Machine-learning estimates, not calculations

Fddd TiSi2(010) on Fm-3m Rh(100) by ML-estimated r²SCAN+rVV10 → ideal work of separation 5.1 J m⁻²
P63/mmc Ti2InN(0001) on Fd-3m YPt2(111) by ML-estimated r²SCAN+rVV10 → ideal work of separation 4.9 J m⁻²
tetragonal TiAl3(001)/trigonal BaSb2O6(10-12) stack by ML-estimated r²SCAN+rVV10 (remark: this method failed a lab check: work of separation) → ideal work of separation 2.4 J m⁻²
Zr(0001) in contact with Si2N2O(110) (sinoite structure) by ML-estimated r²SCAN+rVV10 (remark: this method failed its lab check) → ideal work of separation 2.9 J m⁻²
Pnnm CrB4(100) on I41/amd Sn(100) by ML-estimated r²SCAN+rVV10 → ideal work of separation 3 J m⁻²
bcc Na(110)/cubic NaF(100) stack by ML-estimated r²SCAN+rVV10 (remark: this method failed a lab check: work of separation) → ideal work of separation 0.2 J m⁻²
tetragonal AlInAs2(112) [zincblende (110)]/orthorhombic SrZrO3(001) stack by ML-estimated r²SCAN+rVV10 → ideal work of separation 1.5 J m⁻²
I4/mcm Zr2Si(001) on I-42m V3S(110) by ML-estimated r²SCAN+rVV10 → ideal work of separation 3.5 J m⁻²
orthorhombic YGe(010)/hcp Os(0001) stack by ML-estimated r²SCAN+rVV10 → ideal work of separation 3.6 J m⁻²
cubic CoGa(110)/orthorhombic FeSe2(101) stack by ML-estimated r²SCAN+rVV10 (remark: this method failed a lab check: work of separation) → ideal work of separation 1.4 J m⁻²
hexagonal MoN(10-10)/orthorhombic PdSe2(001) stack by ML-estimated r²SCAN+rVV10 (remark: this method failed a lab check: work of separation) → ideal work of separation 1.5 J m⁻²
cubic TiW(111) [bcc (111)]/rhombohedral NaHoS2(0001) stack by ML-estimated r²SCAN+rVV10 (remark: this method failed a lab check: work of separation) → ideal work of separation 1.6 J m⁻²